README: all listed values are machine-learned estimates of what the stated method would give and should not be cited as calculations or measurements. Some random noise has been added.

Next is the Ti_i defect at the boundary between Si(100) and a film of Sc$_{3}$Si$_{5}$ (remark: an idealized interface), where surrogate r²SCAN puts the segregation energy per atom (most stable interface position minus a position inside the semiconductor) at -1.2 eV.
System: an interstitial Ta atom at an interface site in the ErS (relaxed from COD 1527342)/Si(111) stack (remark: an idealized interface); functional: surrogate r²SCAN; interfacial dopant segregation energy: -2.8 eV.
Our surrogate r²SCAN estimate of the segregation energy (dopant energy at the best interface site minus that inside the semiconductor) for an extra Pd atom between lattice sites sitting between the Y$_{2}$Au film and the Si(100) surface (remark: an idealized interface) is about -2.27 eV.
The surrogate r²SCAN functional places the segregation energy (dopant energy at the best interface site minus that inside the semiconductor) for the Bi/Si(100) heterointerface hosting B at an interstitial site (remark: an idealized interface) at about -2.4 eV.
With the surrogate r²SCAN functional, the segregation energy per atom (most stable interface position minus a position inside the semiconductor) for interstitial S in the interfacial region of YGe/Ge(100) (remark: an idealized interface) works out to about -3.4 eV.
Entry for substitutional As at an interface site in the YSb (rock salt)/Si(100) stack (remark: an idealized interface): surrogate r²SCAN interfacial dopant segregation energy = -1.6 eV.
The surrogate r²SCAN number for the interface segregation energy (referenced to the dopant inside the semiconductor, negative if the best interface site attracts it) of one Sc atom in an interstitial position located at the Si(111)/Lu$_{3}$Si$_{5}$ boundary (remark: an idealized interface) is -0.03 eV.
For reference, the surrogate r²SCAN minimum segregation energy (interface minus semiconductor interior, at the most favourable site) for the YAs (rock salt)/Si(100) heterointerface hosting As on a host lattice site (remark: an idealized interface) is -0.9 eV.
The surrogate r²SCAN prediction for the bulk-to-interface transfer energy (dopant energy at the best interface site minus that in the semiconductor) of one Al atom in place of a host Si atom at the junction of LaIr$_{2}$ and Si(110) (remark: an idealized interface) is -1.22 eV.
[surrogate r²SCAN] The interfacial dopant segregation energy for Zn on a host lattice site placed at the VNi$_{2}$-on-Ge(100) interface (remark: an idealized interface) is -1.30 eV.
In surrogate r²SCAN, the dopant segregation energy (best interface site relative to the semiconductor interior, negative if the interface is preferred) associated with the Pd_i defect placed at the Ta$_{2}$B (relaxed from COD 1511330)-on-Si(100) interface (remark: an idealized interface) is -1.66 eV.
With exchange and correlation described by surrogate r²SCAN, the dopant segregation energy (best interface site relative to the semiconductor interior, negative if the interface is preferred) for N on the Si sublattice at the VNi$_{2}$Ga/SiGe(110) interface (remark: an idealized interface) is -1.9 eV.
For the segregation energy (energy change on moving the dopant from inside the semiconductor to its most stable interface site) of the PtGe/Si(111) heterointerface hosting interstitial Hf (remark: an idealized interface), surrogate r²SCAN yields -2.4 eV.
Evaluating the dopant segregation energy (best interface site relative to the semiconductor interior, negative if the interface is preferred) for one Pd atom in an interstitial position at an interface site in the IrGe/SiGe(110) stack (remark: an idealized interface) with surrogate r²SCAN gives -1.3 eV.
